| Compound | Symmetry | System | Functional | Energy to exchange two nearby atoms [eV] |
|---|---|---|---|---|
| orthorhombic Bi<sub>2</sub>Se<sub>5</sub>Ti | Aem2 | Bi–Ti exchange defect, charge: 0 | ML-r2SCAN+rVV10 | 1.05 |